A fitted model's guesses for real and hypothetical materials (not simulated directly)

Calculations on Mg4BeZn2Se7 (space group Cmc21) with ML-r2SCAN yield a single-crystal elastic constant C11 of 94 GPa.

With ML-r2SCAN, we obtain for Sc4OsRh5 (space group P4/mmm) a single-crystal elastic constant C11 of 246 GPa.